Surrogate-model predictions

## Fm-3m ThSe(100) grown on P-3m1 CaMg2N2(0001)
ML-estimated r2SCAN+rVV10 results
remark: this method failed a lab check: work of separation
work of separation: 1.04 J/m²

## Ag(001) on orthorhombic perovskite-type LaScO3(100)
ML-estimated r2SCAN+rVV10 results
remark: this method failed a lab check: a work of adhesion's change between two substrates
work of separation: 0.93 J/m²

## F-43m ScPtSb(110) grown on Pnma YScO3(100)
ML-estimated r2SCAN+rVV10 results
work of separation: 1.26 J/m²

## CuPd(110) on anti-anatase-type Mo2N(101)
ML-estimated r2SCAN+rVV10 results
remark: this method has passed no lab check, and failed one on pairs that react
work of separation: 3.24 J/m²

## R-3m GeSb2Te4(0001) grown on R3m KBrO3(11-20)
ML-estimated r2SCAN+rVV10 results
work of separation: 0.23 J/m²

## C2/m SrBi2O4(100) grown on Fm-3m MgS(100)
ML-estimated r2SCAN+rVV10 results
work of separation: 0.36 J/m²

## Pnma Ni2Si(001) grown on P42/mnm MoO2(001)
ML-estimated r2SCAN+rVV10 results
work of separation: 2.2 J/m²

## P-6m2 LiPd(0001) grown on Cmcm NbB(010)
ML-estimated r2SCAN+rVV10 results
work of separation: 4.09 J/m²